# Properties predicted by machine learning for known or invented materials (not first-principles results)

We ran ML-r²SCAN with HSE06 band edges on a PtGe contact on GaN (000-1) (remark: this method failed a lab check) and found that its φBn is 1.03 eV. When CuInSrTe3 [P21/m] is calculated with ML-r²SCAN, the estimated band gap Eg is 0.30 eV. We ran ML-r²SCAN on CaS5Zn4 [P3m1] (300 K) and found that its isotopically pure lattice thermal conductivity is 7.5 W/(m K). When Bi2PaS6Tl2 [C2/m] is calculated with ML-r²SCAN+rVV10, the electron effective mass is 0.56 m_e. We ran ML-r²SCAN on the (100) surface of K4ZnSeTe2 [P21] and found that its ionization potential (IP) is 3.35 eV. We ran ML-HSE06 on the (10-11) surface of CsBiTe2 [R-3m] (from the bulk band edges) and found that its ionization potential (IP) is 4.44 eV. We ran ML-r²SCAN+rVV10 on the Cu2ZnGeTe4 (001) (I-4)/BeSe (110) (F-43m) interface (remark: this method failed a lab check) and found that its work per unit area to separate the interface into two free surfaces is 0.30 J/m^2. When Ru with P in solid solution (550 K) is calculated with ML-r²SCAN, the ΔG_seg (bulk → GB) is -1.42 eV. We ran ML-r²SCAN on GeLiSbTe3 [Imm2] and found that its formation energy per atom is -0.33 eV atom⁻¹. When a (010)-oriented surface of O3Sr5 [Cmcm] is calculated with ML-r²SCAN, the specific surface energy is 0.39 J/m^2. When amorphous silicon-carbon-hydrogen (51 at.% Si, 28 at.% C and 21 at.% H, 2.187 g/cc) is calculated with ML-r²SCAN (remark: a learned potential made the glass), the low-frequency dielectric constant is 11.3. When Cd2O8Ta2Ti [C2/c] is calculated with ML-r²SCAN+U, the electron effective mass is 2.8 m_e. When Cs2GaP2Rb3 [P63/mmc] is calculated with ML-HSE06, the estimated band gap Eg is 0.17 eV. We ran ML-r²SCAN on a neutral vacant nitrogen site in InNY2Zr [P4/mmm] (N-rich growth conditions) and found that its formation energy is 4.41 eV. When Al with Mn in solid solution (550 K) is calculated with ML-r²SCAN, the ΔG_seg (bulk → GB) is -0.10 eV. When TaS2 (0001) (P63/mmc)/Ba2TiSi2O8 (100) (P4bm) is calculated with ML-r²SCAN+rVV10 with HSE06 band edges (remark: this method failed a lab check), the φBn is 2.34 eV. When a (012)-oriented surface of C20H17N3 [P21] (from the bulk band edges) is calculated with ML-HSE06, the ionization potential (IP) is 5.77 eV. We ran ML-r²SCAN on Li2PdS2 [Cmc21] (remark: without LO-TO splitting) and found that its highest phonon wavenumber at q = 0 (without LO–TO splitting) is 403 1/cm. We ran ML-r²SCANh on CoO4V [P-1] and found that its formation energy per atom is -1.97 eV atom⁻¹. We ran ML-HSE06 on BaO5RaTe [Pnma] and found that its estimated band gap Eg is 4.08 eV. We ran ML-DD-RSH-CAM on sulfur on the bismuth site in Bi3S6Sb [P21/m] (remark: further charges may be stable) and found that its acceptor ionization energy (0/-1) is 0.80 eV. When P on Si's site in Cu2HgSiSe3S [Cm] is calculated with ML-r²SCAN with HSE06 band edges (remark: further charges may be stable), the acceptor ionization energy (0/-1) is 1.16 eV. When a-Hf0.56La0.31B0.13O1.78 is calculated with ML-r²SCAN+rVV10 (remark: a learned potential made the glass), the energy of formation ΔEf is -3.64 eV atom⁻¹. When a (001)-oriented surface of Ni5P3Si2 [Pbca] is calculated with ML-r²SCAN, the work function Φ is 5.06 eV.